Predictions of a model fitted to DFT for materials that may not exist (not first-principles results):

Calculations on bilayer KGa3H3O3 with ML-r2SCAN+rVV10 (remark: this method failed a lab check) yield a work of adhesion of 0.30 J/m2.

Calculations on a film of a-Sn0.6Hf0.4O2 on GaN with ML-r2SCAN with hybrid band edges (remark: a learned potential made the glass; this method failed a lab check) yield a conduction band lineup (insulator measured from the semiconductor) of -0.3 eV.

With ML-r²SCAN, we obtain for Ag4CuFe3 (Cmmm) a predicted VBM–CBM gap of 0.0 eV.

With ML-r2SCAN+rVV10, we obtain for the (100) surface of Cs3RbCu2Pd2Br10 (P21) a surface energy of 0.2 J/m2.

Calculations on Nb2Ni4O9 (I-4m2) with ML-r2SCAN+U yield a bulk modulus of 178 GPa.

With ML-r2SCAN+rVV10, we obtain for Cl6Cs2Pt (P-1) (remark: without LO-TO splitting) an ω_max(Γ) of 339 1/cm.

Calculations on Zn-In-Ba-O glass (cation ratio Zn:In:Ba = 68:17:15) with ML-r²SCAN (remark: a learned potential made the glass) yield a static relative permittivity of 13.

With ML-HSE06, we obtain for Mo2O36Sr12Zr9 (Cmmm) a predicted VBM–CBM gap of 3.4 eV.